Estimates, from a fitted model

Columns: ML-estimated room-temperature thermal conductivity [W/m·K]; ML-estimated enthalpy of formation [eV/atom]
ErZn4Bi3S10 0.71 -0.8
SnCuTe 19.3 -0.16
Li2In2SiTe6 1.26 -0.55
SbFe 5.6 -0.08
LiLu(WSe4)2 1.39 -0.79
Pb₃Ce₄Se₂F₁₄ 1.16 -3.4
CdGe0.6Si0.4As2 3.11 -0.15
MoPdNd 12.2 -0.36